Surrogate-model predictions

When YNi2(111) deposited on CuTe(001) is calculated with ML-estimated r2SCAN+rVV10, the work of separation (WoS) is 2.05 J m⁻².
When P42/mmc PtS(101) on F-43m GaN(110) is calculated with ML-estimated r2SCAN+rVV10, the work of separation (WoS) is 1 J m⁻².
When Ti2N(110) deposited on WSi2(101) is calculated with ML-estimated r2SCAN+rVV10, the work of separation (WoS) is 4.58 J m⁻².
We ran ML-estimated r2SCAN+rVV10 on Ta2N(10-10) deposited on Pb(110) and found that its work of separation (WoS) is 2.14 J m⁻².
When Mo3Ge(100) deposited on Ta3B2(100) is calculated with ML-estimated r2SCAN+rVV10, the work of separation (WoS) is 5.12 J m⁻².
When WN(10-10) deposited on CaBr2(010) is calculated with ML-estimated r2SCAN+rVV10 (remark: this method failed a lab check: work of separation), the work of separation (WoS) is 0.27 J m⁻².
We ran ML-estimated r2SCAN+rVV10 on Cs2O(0001) deposited on rhombohedral LaAlO3(0001) and found that its work of separation (WoS) is 0.66 J m⁻².
When the Ti(0001)/SnO(001) interface is calculated with ML-estimated r2SCAN+rVV10 (remark: this method failed a lab check: a work of adhesion's change between two substrates), the interfacial cleavage energy is 1.49 J m⁻².
We ran ML-estimated r2SCAN+rVV10 on TbMg(100) deposited on V8N(100) and found that its work of separation (WoS) is 3.31 J m⁻².
When the Pb(111)/N-ended Ta2N(0001) interface is calculated with ML-estimated r2SCAN+rVV10 (remark: this method has passed no lab check, and failed one on pairs that react), the interfacial cleavage energy is 0.85 J m⁻².
We ran ML-estimated r2SCAN+rVV10 on Ru5Si3(010) deposited on BaCO3(001) (remark: this method failed a lab check: work of separation) and found that its work of separation (WoS) is 0.66 J m⁻².
When TaB2(10-11) deposited on CaCO3(10-14) is calculated with ML-estimated r2SCAN+rVV10 (remark: this method failed a lab check: work of separation), the work of separation (WoS) is 0.72 J m⁻².
When Ti2AlC(0001) deposited on Ni3C(10-14) is calculated with ML-estimated r2SCAN+rVV10, the work of separation (WoS) is 5.07 J m⁻².
We ran ML-estimated r2SCAN+rVV10 on AlAs(110) deposited on NaRhO2(0001) and found that its work of separation (WoS) is 0.64 J m⁻².
We ran ML-estimated r2SCAN+rVV10 on TiSi2(021) (Cmcm) deposited on TiRu(110) and found that its work of separation (WoS) is 3.99 J m⁻².
We ran ML-estimated r2SCAN+rVV10 on Pt2Si(101) deposited on Nb2B3(010) and found that its work of separation (WoS) is 4.02 J m⁻².